Machine-learning estimates, not calculations

According to estimated r2SCAN+rVV10, Cu2SnTe3(010) deposited on CoPt(100) has a work of separation of 2.2 J/m².